Learned estimates of DFT results for known or invented materials.

[ML-r2SCAN meta-GGA] Ga2AsP(110) covered by LaPb3: interfacial energy γ = 0.21 J/m2
[ML-r2SCAN meta-GGA] ZnTe(001) covered by MgEr: interfacial energy γ = -1.03 J/m2
[ML-r2SCAN meta-GGA] InGaAs2(001) covered by ZrVSi: interfacial energy γ = -0.08 J/m2
[ML-r2SCAN meta-GGA] NbC on ZnO(000-1): interfacial energy γ = -1.56 J/m2
[ML-r2SCAN meta-GGA] ZnO(10-10) covered by TiIr: interfacial energy γ = -1.78 J/m2
[ML-r2SCAN meta-GGA] Ge(111) covered by VB2: interfacial energy γ = 1.72 J/m2
[ML-r2SCAN meta-GGA] H-terminated diamond(001) covered by PtGa2: interfacial energy γ = 1.27 J/m2
[ML-r2SCAN meta-GGA] Ca2N on 3C-SiC(110): interfacial energy γ = 1.37 J/m2
[ML-r2SCAN meta-GGA] AlN(000-1) covered by MoNi4: interfacial energy γ = 2.64 J/m2
[ML-r2SCAN meta-GGA] InAlAs2(001) covered by ZrPt3: interfacial energy γ = 0.88 J/m2
[ML-r2SCAN meta-GGA] GaP(001) covered by Ca5Si3: interfacial energy γ = -0.53 J/m2
[ML-r2SCAN meta-GGA] TiPt3 on diamond(110): interfacial energy γ = 4.31 J/m2
[ML-r2SCAN meta-GGA] PdBi2 on InGaP2(001): interfacial energy γ = 0.64 J/m2
[ML-r2SCAN meta-GGA] GaP(110) covered by VPd2: interfacial energy γ = 0.27 J/m2
[ML-r2SCAN meta-GGA] CdSe(000-1) covered by NiAl: interfacial energy γ = 1.09 J/m2
[ML-r2SCAN meta-GGA] diamond(111) covered by Zr5Si3: interfacial energy γ = 3.19 J/m2
[ML-r2SCAN meta-GGA] InAs(001) covered by Pt3In: interfacial energy γ = 0.43 J/m2
[ML-r2SCAN meta-GGA] GaN(10-10) covered by Hf2Ni: interfacial energy γ = -1.10 J/m2
[ML-r2SCAN meta-GGA] 3C-SiC(110) covered by IrTe2: interfacial energy γ = 1.88 J/m2
[ML-r2SCAN meta-GGA] InGaAs2(001) covered by ScGe: interfacial energy γ = -0.30 J/m2
[ML-r2SCAN meta-GGA] AlGaAs2(001) covered by ZrNi2Ga: interfacial energy γ = 0.45 J/m2
[ML-r2SCAN meta-GGA] Ti2Cu3 on ZnO(10-10): interfacial energy γ = -1.95 J/m2
[ML-r2SCAN meta-GGA] Si(110) covered by ScPd2Ga: interfacial energy γ = 0.42 J/m2
[ML-r2SCAN meta-GGA] AlGaSb2(001) covered by NbNi3: interfacial energy γ = 0.66 J/m2